Surrogate-model predictions

| compound | functional | remark | work of separation [J/m²] |
|---|---|---|---|
| PtSi (100) on HoMg (100) | ML-predicted r2SCAN+rVV10 | - | 3.8 |
| Cr (111) on ZrSi (010) | ML-predicted r2SCAN+rVV10 | - | 3.1 |
| Ti2Se (100) on InSe (0001) [P-6m2] | ML-predicted r2SCAN+rVV10 | this method failed a lab check: work of separation | 1.6 |
| Fm-3m Pt(111) on Fm-3m HfO2(110) | ML-predicted r2SCAN+rVV10 | this method failed a lab check: work of separation | 1.7 |